A fitted model's guesses (not first-principles results).

ML-r2SCAN with HSE06's shift predicts that amorphous Ta59Ba33Sr8 oxide (remark: a learned potential made the glass; this method failed a lab check) has a predicted Tauc bandgap Eg of 5.15 eV.

ML-r2SCAN with HSE06's shift predicts that amorphous Zr22Si73S5 (remark: a learned potential made the glass; this method failed a lab check) has a predicted Tauc bandgap Eg of 1.86 eV.

ML-r2SCAN with HSE06's shift predicts that amorphous Ta91Ga9 oxynitride with 55% N (remark: a learned potential made the glass; this method failed a lab check) has a predicted Tauc bandgap Eg of 3.14 eV.

ML-r2SCAN with HSE06's shift predicts that amorphous 64.6HfO2-24.2Al2O3-11.2SiO2 (mol%) (remark: a learned potential made the glass; this method failed a lab check) has a predicted Tauc bandgap Eg of 5.77 eV.

ML-r2SCAN with HSE06's shift predicts that amorphous Zr86Ca14 oxynitride with 8% N (remark: a learned potential made the glass; this method failed a lab check) has a predicted Tauc bandgap Eg of 4.13 eV.

ML-r2SCAN with HSE06's shift predicts that amorphous 49.1HfO2-17Al2O3-33.9ZnO (mol%) (remark: a learned potential made the glass; this method failed a lab check) has a predicted Tauc bandgap Eg of 4.96 eV.

ML-r2SCAN with HSE06's shift gives amorphous W0.87B0.13O1.288N1.012 (remark: a learned potential made the glass; this method failed a lab check) a predicted Tauc bandgap Eg of 2.99 eV.

ML-r2SCAN with HSE06's shift predicts that amorphous Si28Te67Se5 (remark: a learned potential made the glass; this method failed a lab check) has a predicted Tauc bandgap Eg of 1.06 eV.

ML-r2SCAN with HSE06's shift predicts that amorphous Si23P34Se43 (remark: a learned potential made the glass; this method failed a lab check) has a predicted Tauc bandgap Eg of 1.98 eV.

ML-r2SCAN with HSE06's shift predicts that amorphous Ge24Se56Pb20 (remark: a learned potential made the glass; this method failed a lab check) has a predicted Tauc bandgap Eg of 1.41 eV.

ML-r2SCAN with HSE06's shift gives amorphous Si0.93Sr0.07O1.219N0.474 (remark: a learned potential made the glass; this method failed a lab check) a predicted Tauc bandgap Eg of 5.49 eV.

ML-r2SCAN with HSE06's shift gives amorphous 71HfO2-29La2O3 (mol%) (remark: a learned potential made the glass; this method failed a lab check) a predicted Tauc bandgap Eg of 5.43 eV.

ML-r2SCAN with HSE06's shift gives amorphous Si0.7La0.3O0.411N0.959 (remark: a learned potential made the glass; this method failed a lab check) a predicted Tauc bandgap Eg of 4.08 eV.

ML-r2SCAN with HSE06's shift gives amorphous Hf57Cu28La15 oxide (remark: a learned potential made the glass; this method failed a lab check) a predicted Tauc bandgap Eg of 4.29 eV.

ML-r2SCAN with HSE06's shift gives amorphous 71.9SiO2-24SrO-4.2K2O (mol%) (remark: a learned potential made the glass; this method failed a lab check) a predicted Tauc bandgap Eg of 6.24 eV.

ML-r2SCAN with HSE06's shift gives amorphous 52Ta2O5-48La2O3 (mol%) (remark: a learned potential made the glass; this method failed a lab check) a predicted Tauc bandgap Eg of 5.07 eV.

ML-r2SCAN with HSE06's shift gives amorphous Si63Ti37 oxide (remark: a learned potential made the glass; this method failed a lab check) a predicted Tauc bandgap Eg of 4.72 eV.

ML-r2SCAN with HSE06's shift gives amorphous 59Al2O3-25La2O3-16Ta2O5 (mol%) (remark: a learned potential made the glass; this method failed a lab check) a predicted Tauc bandgap Eg of 5.40 eV.

ML-r2SCAN with HSE06's shift gives amorphous Si48Lu28Al24 oxynitride with 32% N (remark: a learned potential made the glass; this method failed a lab check) a predicted Tauc bandgap Eg of 4.89 eV.

ML-r2SCAN with HSE06's shift gives amorphous Al77Ni23 oxide (remark: a learned potential made the glass; this method failed a lab check) a predicted Tauc bandgap Eg of 4.64 eV.

ML-r2SCAN with HSE06's shift gives amorphous Si52N34Al14 oxynitride with 30% N (remark: a learned potential made the glass; this method failed a lab check) a predicted Tauc bandgap Eg of 4.74 eV.

ML-r2SCAN with HSE06's shift predicts that amorphous 31.6Nb2O5-35.5SiO2-32.9BaO (mol%) (remark: a learned potential made the glass; this method failed a lab check) has a predicted Tauc bandgap Eg of 4.54 eV.

ML-r2SCAN with HSE06's shift gives amorphous 75.5Ta2O5-13.2Bi2O3-11.3GeO2 (mol%) (remark: a learned potential made the glass; this method failed a lab check) a predicted Tauc bandgap Eg of 4.51 eV.

ML-r2SCAN with HSE06's shift gives amorphous 60SnO2-20SiO2-20ZnO (mol%) (remark: a learned potential made the glass; this method failed a lab check) a predicted Tauc bandgap Eg of 2.70 eV.